Estimated by a model fitted to DFT

crystal; method; remark; result
Pm-3m LuPd(111) on P21/c As2Se3(010); surrogate r²SCAN+rVV10; this method failed a lab check: work of separation; separation work 2.89 J m-2
hexagonal ZrB2(0001)/cubic Si(100) interface; surrogate r²SCAN+rVV10; this method failed a lab check: work of separation; separation work 3.91 J m-2
fcc Cu(111)/fcc Pt(110) interface; surrogate r²SCAN+rVV10; -; separation work 3.91 J m-2
trigonal Ta2C(0001)/tetragonal Mo3B2(110) interface; surrogate r²SCAN+rVV10; -; separation work 5.92 J m-2
Heusler Co2MnGe(111)/InSe(0001) [P63/mmc] interface; surrogate r²SCAN+rVV10; this method failed a lab check: work of separation; separation work 1.34 J m-2
trigonal Ta2C(01-11)/β-Mo2N(001) interface; surrogate r²SCAN+rVV10; -; separation work 4.14 J m-2
P63/m Nb3Se4(10-10) on Pm-3m NbO(110); surrogate r²SCAN+rVV10; -; separation work 1.4 J m-2
orthorhombic Cu2CdGeS4(010)/tetragonal PtS(110) interface; surrogate r²SCAN+rVV10; -; separation work 0.76 J m-2
cubic SiGe(110)/hexagonal TlInS2(10-12) interface; surrogate r²SCAN+rVV10; -; separation work 1.33 J m-2
cubic MgPd(111)/cubic YPd3(111) interface; surrogate r²SCAN+rVV10; -; separation work 2.72 J m-2
AgMg(110) deposited on GeO2(110) (rutile structure); surrogate r²SCAN+rVV10; this method failed a lab check: a work of adhesion's change between two substrates; ideal work of separation (W_sep) 1.57 J m-2
P4/mbm V3B2(100) on Fm-3m CsF(100); surrogate r²SCAN+rVV10; this method failed a lab check: work of separation; separation work 0.87 J m-2